crystal	symmetry	system	functional	remark	result
Ge2SiAs3(0001) surface	P-3m1, #164	-	ML-r2SCAN+rVV10	-	ionization potential 5.3 eV
Lu2FeO2	I4/mmm	(110) surface	ML-r2SCAN	-	work function 2.8 eV
Ca9CdO10	Cmmm, #65	-	ML-r2SCAN	-	electronic contribution to the dielectric constant from r2SCAN 3.6
Ti2Rh3Au3	Pmmm	-	ML-r2SCAN	-	predicted band gap E_g 0.0 eV
In2Ga4S9	I-4	interstitial In	ML-r2SCAN with HSE06 band edges	further charges may be stable	(+1/0) level relative to the valence band maximum 2.9 eV
Zr3W2C4(111) surface	F-43m, #216	-	ML-PBEsol	-	surface energy 2.6 J m-2
Hf4TaB2N	P63mc, #186	V(N) (q = 0), N-rich limit	ML-r2SCAN	-	E_f 4.4 eV
a-SiO2/a-HfO2 heterostructure with a ternary oxide interlayer of 50 cation% Dy and 50 cation% V	-	-	ML-r2SCAN	a learned potential made the glass; this method failed a lab check; the HfO2 is largely crystalline	threshold voltage shift -0.22 V
junction between Ca0.5Pb0.5TiO3 and Ba0.5Sr0.5TiO3 (substrate: La0.5Bi0.5ScO3(001))	-	-	an ML model of a dielectric-dependent hybrid + spin-orbit coupling	this method failed a lab check	valence-band edge of Ca0.5Pb0.5TiO3 above that of Ba0.5Sr0.5TiO3 0.9 eV
melt-quenched amorphous Mo51Ta28Zr21	-	-	ML-r2SCAN	a learned potential made the glass; the modulus is about 15% above a fully relaxed glass's	tensile modulus 118 GPa
amorphous As0.7La0.3O2.2 in contact with 4H-SiC	-	-	ML-r2SCAN with hybrid band edges	a learned potential made the glass; this method failed a lab check	electron injection barrier 0.9 eV
Mo4Rh3Pt2	C2/m, #12	-	ML-r2SCAN	-	enthalpy of formation -0.2 eV per atom